Machine-learning estimates, not calculations

compound, functional, work of separation W_sep [J m-2]
orthorhombic ScSi(001)/cubic Co2MnGa(100), surrogate r2SCAN+rVV10, 3.7
cubic perovskite KMgH3(110)/orthorhombic perovskite NdScO3(100), surrogate r2SCAN+rVV10, 1.96
P6222 CrSi2(10-10) on I4/mmm Ca4P2O(001), surrogate r2SCAN+rVV10, 1.61
orthorhombic ScGe2(010)/monoclinic NbTe2(10-1), surrogate r2SCAN+rVV10, 1.2